Predictions of a model fitted to DFT:

When Be2Si2N3P (P21212) is calculated with ML-DFT (r2SCAN), the mean linear CTE at 300 K is 3.7 ppm/K. We ran ML-r2SCAN+rVV10 with HSE06 band edges on tin substituting for indium (Sn_In) in InAlP2 (No. 24) (under the most favorable growth conditions for the defect) (remark: further charges may be stable) and found that its midgap formation energy is 0.15 eV. We ran ML-r2SCAN+rVV10 with HSE06 band edges on a missing tellurium atom (v_Te) in Bi2Mg8Te5 (No. 5) (remark: further charges may be stable) and found that its trap level E_t − E_v (0/1-) is 1.79 eV. We ran ML-r2SCAN+rVV10 on the (130) surface plane of Ca3Bi4As2 (No. 12) and found that its work function Φ is 3.88 eV.